Estimates for ideal, clean interfaces

ML-predicted r2SCAN+rVV10 run on monoclinic TaSb2(10-1)/cubic ScS(100) finished: interfacial work of separation = 1.1 J/m^2
ML-predicted r2SCAN+rVV10 run on cubic CoSi2(111)/monoclinic LaVO4(001) (remark: this method failed a lab check: work of separation) finished: interfacial work of separation = 1 J/m^2